Machine-learning estimates for possibly hypothetical materials

When Cs2Ca3V3Cu3Te9O4 in Cc is calculated with ML-r²SCAN+U, the bulk modulus is 21 GPa.

We ran ML-r²SCAN+U on SeNdO3 in R-3c and found that its bulk modulus is 100 GPa.

We ran ML-r²SCAN on AlGaB5 in Cm and found that its bulk modulus is 158 GPa.

We ran ML-r²SCAN on NaHgMgInTe4 in I-4 and found that its bulk modulus is 31 GPa.